non-crystalline CoScZr (atomic ratio Co:Sc:Zr = 56:27:17) was studied in ML-r2SCAN meta-GGA (remark: a learned potential made the glass; the modulus is about 15% above a fully relaxed glass's), where its E-modulus equals 91 GPa.

Within ML-r2SCAN with HSE06 band edges, ZrCr2/Ge(111) (remark: this method failed a lab check) is found to have an electron injection barrier of 0.4 eV.